Surrogate-model predictions

compound	space group	case	theory	remark	result
monoclinic HfO2	-	extra, interstitial hydrogen atom beside tin replacing a hafnium atom	ML-estimated HSE06	shallow levels aren't counted	+1/-1 level relative to the VBM 3.9 eV
monoclinic ZrO2	-	gallium substituting for zirconium beside boron replacing a zirconium atom	ML-predicted HSE06	shallow levels aren't counted	energy of the -2/-4 transition above the valence band top 5.2 eV
β-Ga2O3	C2/m	Mo replacing a Ga atom paired with a Co atom at an interstitial site	ML-HSE06	shallow levels aren't counted	transition level above valence band (+4/+3) 1.56 eV
rock-salt MgO	-	complex of iron substituting for magnesium and gallium substituting for magnesium	ML-predicted HSE06	shallow levels aren't counted	position of the +3/+2 level above the VBM 0.17 eV
4H-SiC	-	Al_Si substitution next to zinc at a silicon site	ML-HSE06	shallow levels aren't counted	0/-1 level relative to the VBM 0.36 eV
cubic InP	F-43m	C_P-F_P pair	ML-predicted HSE06	shallow levels aren't counted	ε(+1/0) − E_V 1.21 eV
diamond	-	complex of an extra Cu atom between lattice sites and an interstitial Na atom at nearest-neighbour separation	ML-HSE06	shallow levels aren't counted	transition level for +1/0 relative to the VBM 3.07 eV
α-Al2O3	-	nearest-neighbour configuration of Be on the Al sublattice and Ca substituting for Al	estimated HSE06	shallow levels aren't counted	thermodynamic charge transition level (+2/+1) from the valence band 0.28 eV